At the ML-r2SCAN+rVV10 level, GeSiAs (space group R3̄m) shows an isotopically pure average lattice thermal conductivity at 300 K (r2SCAN, BTE) of 43 W m-1 K-1.
According to ML-r2SCAN meta-GGA, ScCuSe₂ (space group P2/m) has an isotopically pure average lattice thermal conductivity at 300 K (r2SCAN, BTE) of 2.8 W m-1 K-1.
At the ML-r2SCAN+U level, MoGdLiHO₄ (space group P2₁/m) (temperature: 300 K) shows an isotopically pure κ_ph of 6 W m-1 K-1.
According to ML-r2SCAN meta-GGA, Sr2GeAs2 (space group P21/c) has an isotopically pure average lattice thermal conductivity at 300 K (r2SCAN, BTE) of 2.5 W m-1 K-1.
At the ML-r2SCAN meta-GGA level, Au₄SiSe₄ (space group Pban) (temperature: 300) shows an isotopically pure average lattice thermal conductivity at 300 K (r2SCAN, BTE) of 0.9 W m-1 K-1.
According to ML-r2SCAN meta-GGA, TiCs₂Se₃O₁₂ (space group R3̄m) (temperature: 300) has an isotopically pure average lattice thermal conductivity at 300 K (r2SCAN, BTE) of 1.8 W m-1 K-1.
At the ML-r2SCAN meta-GGA level, Ti₂CuBa₃O₈ (space group P2₁) shows an isotopically pure average lattice thermal conductivity at 300 K (r2SCAN, BTE) of 1.7 W m-1 K-1.
According to ML-r2SCAN+rVV10, In₈ZnMg₃Te₄Se₉ (space group I4̄) (temperature: 300 K) has an isotopically pure κ_ph of 2.5 W m-1 K-1.
At the ML-r2SCAN+U level, WCoNbRbO₆ (space group P1̄) (temperature: 300 K) shows an isotopically pure κ_ph of 2.9 W m-1 K-1.
According to ML-r2SCAN+rVV10, GaNbSeS3 (space group P1) (at 300 K) has an isotopically pure κ_ph of 7 W m-1 K-1.
According to ML-r2SCAN meta-GGA, La₆SeO₁₂ (space group R3̄) (temperature: 300 K) has an isotopically pure κ_ph of 4 W m-1 K-1.
At the ML-r2SCAN meta-GGA level, C₂₈H₃₂O₄S₂ (space group P1̄) (temperature: 300) shows an isotopically pure average lattice thermal conductivity at 300 K (r2SCAN, BTE) of 1.4 W m-1 K-1.